Rough figures, taken from calculations and perturbed at random.

The approximate r2SCAN+rVV10 number for the W_ad (unrelaxed) of 1L SnO/TiC(100) is 0.8 J/m^2.
What does approximate HSE06 hybrid DFT give for the change in the band discontinuities ΔE_v and ΔE_c (Al₀.₂₅Ga₀.₇₅N minus GaN) of P substituting for N at the Al₀.₂₅Ga₀.₇₅N/GaN(0001) heterointerface (2.85×10¹⁴ per cm²)? about -0.22 eV.
As for largely disordered Y3Hf on amorphous HfO2 with 4.5 O/nm² between them (remark: a learned potential made the glass), the W_sep (unrelaxed) with approximate r2SCAN meta-GGA comes out at 3.6 J/m^2.
Our approximate r2SCAN meta-GGA estimate of the segregation energy from bulk Ge for phosphorus replacing germanium or silicon at the interface of Si₀.₅Ge₀.₅ grown on (001)-oriented germanium (1.55×10¹⁴ per cm²) (remark: the alloy is an ordered stand-in) is about -0.29 eV.
With exchange and correlation described by approximate r2SCAN meta-GGA, the dopant energy at the interface relative to that in bulk In₀.₂₅Ga₀.₇₅As for C substituting for As at the In₀.₂₅Ga₀.₇₅As/GaAs(001) heterointerface (0.78×10¹⁴ per cm²) is -0.02 eV.
Density functional theory with approximate r2SCAN meta-GGA puts the diffusion activation energy for nickel-vacancy-assisted migration of nickel-site manganese in fcc nickel at about 3.44 eV.
For the fluorine-zinc pair (F_O–Zn_Sn) in rutile stannic oxide (P4₂/mnm, #136), approximate r2SCAN meta-GGA gives the minimum computed energy of the pair at 3.81 Å relative to the pair at its shortest separation (total charge -1) as about 0.80 eV.
Result for Bi in place of As at the interface of In0.5Al0.5As on In0.5Ga0.5As(001) (1.44×10¹⁴ per cm²), approximate r2SCAN meta-GGA level, dopant energy at the interface relative to that in bulk In₀.₅Al₀.₅As: about -0.17 eV.
Based on approximate r2SCAN with hybrid band edges, the VBO (barrier for holes from 4H-SiC into Ga₀.₆Zr₀.₄O₁.₇) for a 4H-SiC channel with an amorphous Ga₀.₆Zr₀.₄O₁.₇ dielectric (remark: a learned potential made the glass) is estimated at about 2.24 eV.
